Machine-learning estimates, not calculations

Calculations on the titanium–nickel complex (Ti_Zr–Ni_Zr) in baddeleyite (zirconium dioxide) with ML-estimated HSE06 yield a binding energy (positive if bound) for (Ni_Zr–Ti_Zr)[4-] formed from Ni_Zr[3-] + Ti_Zr[-] of -0.26 eV.

With ML-estimated HSE06, we obtain for the cobalt–strontium complex (Co_i–Sr_Hf) in ferroelectric orthorhombic hafnia a binding energy (positive if bound) for neutral pair from neutral constituents of 5.97 eV.

With ML-estimated HSE06, we obtain for As on Ge's site next to Be on Ge's site in diamond-cubic Ge (space group Fd-3m) a binding energy (positive if bound) for (As_Ge–Be_Ge)[-] formed from As_Ge[+] + Be_Ge[2-] of 0.74 eV.

Calculations on Ni migration by the interstitial mechanism in SiC (space group F-43m) (3C, charge +2) with ML-HSE06 yield a migration barrier of 2.81 eV.

Calculations on the tellurium–fluorine complex (Te_O–F_O) in α-quartz silicon dioxide (space group P3_221, #154) with surrogate HSE06 yield a binding energy (positive if bound) for (F_O–Te_O)[3+] formed from F_O[+] + Te_O[2+] of -0.76 eV.

Calculations on the niobium–fluorine complex (Nb_Si–F_O) in sinoite (disilicon dinitride oxide) with ML-estimated HSE06 yield a binding energy (positive if bound) for (F_O–Nb_Si)[0] formed from F_O[+] + Nb_Si[-] of 2.15 eV.

Calculations on diffusion of interstitial ruthenium in cuprite copper(I) oxide (q=0) with estimated r2SCAN yield a migration barrier of 0.73 eV.

With ML-HSE06, we obtain for the tantalum–calcium complex (Ta_Sn–Ca_Sn) in rutile stannic oxide a binding energy (positive if bound) for Fermi level in the middle of the gap of 1.3 eV.

Calculations on the lithium–vacancy complex (Li_i–V_In) in ZB indium(III) phosphide with ML-HSE06 yield a binding energy (positive if bound) for (V_In–Li_i)[0] formed from V_In[-] + Li_i[+] of 0.73 eV.

Calculations on migration of the As_O–V_O pair in corundum aluminum oxide (q=-1) with ML-estimated r2SCAN yield a migration barrier of 4.71 eV.

Calculations on N on O's site next to interstitial Be in wurtzite ZnO (space group P63mc) with ML-HSE06 yield a binding energy (positive if bound) for (N_O–Be_i)[+] formed from N_O[-] + Be_i[2+] of 1.8 eV.

With ML-estimated HSE06, we obtain for the niobium–beryllium complex (Nb_Mo–Be_Mo) in 2H-molybdenum disulphide a binding energy (positive if bound) for (Be_Mo–Nb_Mo)[-] formed from Be_Mo[0] + Nb_Mo[-] of 0.2 eV.

Calculations on the tantalum–phosphorus complex (Ta_Ga–P_Ga) in zincblende gallium(III) arsenide (space group F-43m, #216) with surrogate HSE06 yield a binding energy (positive if bound) for (P_Ga–Ta_Ga)[0] formed from P_Ga[0] + Ta_Ga[0] of 0.41 eV.

Calculations on the vacancy–yttrium complex (V_B–Y_B) in hexagonal boron nitride with ML-predicted HSE06 yield a binding energy (positive if bound) for (Y_B–V_B)[2-] formed from Y_B[0] + V_B[2-] of 2.89 eV.

With ML-HSE06, we obtain for Ga on W's site next to Mo on W's site in 2H-WSe2 (space group P63/mmc) (remark: shallow levels aren't counted) an ε(0/-) − Ev of 0.25 eV.

With ML-HSE06, we obtain for the fluorine–sulfur complex (F_i–S_Si) in diamond cubic silicon (space group Fd-3m, #227) a binding energy (positive if bound) for (S_Si–F_i)[+] formed from S_Si[0] + F_i[+] of 1.86 eV.

Calculations on Na on Al's site next to interstitial Mn in wurtzite AlN (space group P63mc) with ML-estimated HSE06 yield a binding energy (positive if bound) for neutral pair from neutral constituents of 5.57 eV.

Calculations on the sulfur–nitrogen complex (S_O–N_O) in cubic yttria (space group Ia-3, #206) with ML-predicted HSE06 (remark: shallow levels aren't counted) yield an Ec − ε(3+/+) of 3.83 eV.

With ML-HSE06, we obtain for the fluorine–carbon complex (F_O–C_O) in tetragonal stannous oxide a binding energy (positive if bound) for neutral pair from neutral constituents of 0.11 eV.

Calculations on the chromium–magnesium complex (Cr_i–Mg_Si) in beta-silicon nitride with ML-HSE06 (remark: shallow levels aren't counted) yield an Ec − ε(+/0) of 4.73 eV.

With surrogate HSE06, we obtain for S on O's site next to Sn on Ge's site in rutile GeO2 (space group P42/mnm) a binding energy (positive if bound) for (S_O–Sn_Ge)[0] formed from S_O[0] + Sn_Ge[0] of -0.12 eV.

Calculations on interstitial vanadium next to a germanium-for-lanthanum substitution in hexagonal lanthana (space group P-3m1, #164) with ML-estimated HSE06 yield a binding energy (positive if bound) for (Ge_La–vanadium_i)[-] formed from Ge_La[-] + vanadium_i[0] of 1.51 eV.

Calculations on the potassium–copper complex (K_i–Cu_i) in wurtzite gallium(III) nitride (space group P6_3mc, #186) with ML-estimated HSE06 yield a binding energy (positive if bound) for Fermi level in the middle of the gap of -0.16 eV.

Calculations on the vacancy–arsenic complex (V_F–As_F) in cubic calcium fluoride with ML-predicted HSE06 (remark: shallow levels aren't counted) yield an ε(-/2-) − Ev of 9.15 eV.